formula, symmetry, functional, root mean square (RMS) electron velocity on the Fermi surface [×10⁵ m/s]
monoclinic Sr2PtY, P21/m, ML-r²SCAN, 3.35